{"formula": "BaV8O20", "sg": "P2", "xc": "ML-r2SCAN+U", "remark": "without LO-TO splitting", "top optical phonon [cm⁻¹]": 1057}
{"formula": "CrF12In3SnTi", "sg": "P1", "xc": "ML-r2SCAN+U", "remark": "without LO-TO splitting", "top optical phonon [cm⁻¹]": 579}
{"formula": "Ba3S5Si", "sg": "Pnma", "xc": "ML-r²SCAN", "remark": "without LO-TO splitting", "top optical phonon [cm⁻¹]": 566}
{"formula": "BiO2Sc2", "sg": "I4/mmm", "xc": "ML-r²SCAN", "remark": "without LO-TO splitting", "top optical phonon [cm⁻¹]": 567}